Ca dissolved in Cu at 700 K; ML-r2SCAN; free energy change per solute atom on segregation from the bulk to grain boundaries: -1.35 eV
Pd dissolved in Co (hcp) at 450 K; ML-r2SCAN; free energy change per solute atom on segregation from the bulk to grain boundaries: -0.26 eV